Estimated by a model fitted to DFT

We ran estimated HSE06 on the Ga_O-Ni_i pair in α-Al2O3 (remark: shallow levels aren't counted) and found that its energy of the +5/+4 transition above the valence band top is 1.95 eV.
When a single Al atom replacing Si with an interstitial Cr atom as its nearest neighbour in 3C-SiC is calculated with estimated HSE06 (remark: shallow levels aren't counted), the +1/0 thermodynamic level below the CBM is 0.67 eV.